A fitted model's guesses for known or invented materials:

crystal & space group & functional & conduction-band spin-splitting constant α [eV Å] \\
\hline
AgBeScSe$_{3}$ & Cmcm & ML-r2SCAN + spin-orbit coupling & 0.0000 \\
Sr15Si7TeS31 & P21/c & ML-r2SCAN + spin-orbit coupling & 0.0000 \\